Rough figures, taken from calculations and perturbed at random.

The approximate DFT (r2SCAN) value of the partition energy (inside Si less inside Si0.75Ge0.25) for B in place of Ge or Si at the interface of Si on Si0.75Ge0.25(001) (1.66×10¹⁴ per cm²) (remark: the alloy is an ordered stand-in) is about 0.1 eV.
Applied to a MoSi₂N₄/SnS van der Waals heterostructure (remark: this method failed a lab check: barrier for holes), approximate r2SCAN+rVV10 with HSE06 band edges gives the hole barrier from the lower sheet into the upper as 1.4 eV.
The predicted valence offset (film less substrate) for Pmn21 Cu2MgSiSe4(010) on I-42d CuInS2(101), using approximate r2SCAN+rVV10 with HSE06 band edges, is about 0.1 eV.
The approximate DFT (r2SCAN) data give the vacancy formation energy for vacancy-mediated vanadium diffusion on the Ag sublattice in cubic Ag (Fm3̄m, #225, fcc) as 0.2 eV.
Question: For interfacial Be occupying Al or In lattice sites in the In₀.₅Al₀.₅As/InP(001) heterostructure (incorporated dose: 1.43x10^14 at/cm2), what is the segregation energy (from the interior of InP) in approximate hybrid DFT (HSE06)? Answer: -0.18 eV.
In this work, the binding energy (positive if they attract) (Fermi level at mid-gap) for a pair made of substitutional Re on the W site and the Se vacancy (Re_W–V_Se) in 2H-WSe₂ (remark: the donor level of Re_W is probably too deep) at the approximate hybrid DFT (HSE06) level is about 0.2 eV.
Estimated shift of the electron barrier for Se for Si in plane 1 (site 5, with 3 Ti and 2 Si as neighbours) at a contact of amorphous Ti0.50Si0.50 on Si, wide sample 4 (approximate HSE06 + spin-orbit coupling): 0.12 eV.
Applied to Nb on Hf's site next to Sc on Hf's site in monoclinic HfO2 (P21/c), approximate hybrid DFT (HSE06) gives the transition level above valence band (+1/0) as 0.0 eV.
The short answer is that the approximate r2SCAN+rVV10 with HSE06 band edges electron barrier for ZrSe₂ (0001) with an Ir₂P (111) overlayer (remark: this method failed a lab check: a barrier's change between two metals on one substrate) is about 0.56 eV.
The approximate DFT (r2SCAN) result for the upper bound on the migration barrier (in all three dimensions) of migration of the Cl interstitial in tetragonal SnO₂ (P4₂/mnm, #136, rutile, singly negative) is about 1.4 eV.
If approximate DFT (r2SCAN) is used for N in place of Ge or Si at the interface of Si0.75Ge0.25 on Si(001) (1.69×10¹⁴ per cm²) (remark: another sort of site lies lower; the alloy is an ordered stand-in; a nearly equal site gives another shift), the resulting energy relative to the main interface site (in place of Si, in the second atomic layer of Si0.75Ge0.25) is about -0.01 eV.
